Estimates for ideal, clean interfaces

Within surrogate r²SCAN+rVV10, the P6$_3$/mmc Lu(0001)/C2/m TaSb$_2$(001) interface is found to have a separation work of 3 J/m2.
a Pt$_3$Sn(111)/CoSi(001) stack was studied in surrogate r²SCAN+rVV10 (remark: this method has passed no lab check, and failed one on pairs that react), where its ideal work of separation (W$_{sep}$) equals 3.29 J/m2.
the Pm$\bar{3}$n Nb$_3$Te(100)/R$\bar{3}$m HgIn(01$\bar{1}$2) interface was studied in surrogate r²SCAN+rVV10, where its separation work equals 2.35 J/m2.
Within surrogate r²SCAN+rVV10, Fd-3m LiGa(111) on Pm-3m Na3OCl(100) (remark: this method failed a lab check: work of separation) is found to have a separation work of 1.03 J/m2.
Within surrogate r²SCAN+rVV10, Pbcn W2C(101) on Im-3m Na(111) is found to have a separation work of 1.59 J/m2.
the Fd$\bar{3}$m LuIr$_2$(100)/Pm$\bar{3}$m Fe$_4$N(100) interface was studied in surrogate r²SCAN+rVV10, where its separation work equals 5.08 J/m2.
I4/mmm WSi2(001) on P63/mmc Hf2S(10-10) was studied in surrogate r²SCAN+rVV10, where its separation work equals 2.56 J/m2.
a La(001)/rock salt-structured TaN(110) stack was studied in surrogate r²SCAN+rVV10 (remark: this method has passed no lab check, and failed one on pairs that react), where its ideal work of separation (W$_{sep}$) equals 3.18 J/m2.